Approximate values from a learned model for known or invented materials (not calculations).

formula, method, remark, electron barrier height [eV]
Mg2Au/diamond(100) Schottky junction, ML-r2SCAN with HSE06 band edges, this method failed a lab check, 4.5
PtAl2 on ZnO(10-10), ML-r2SCAN with HSE06 band edges, this method failed a lab check, -0.2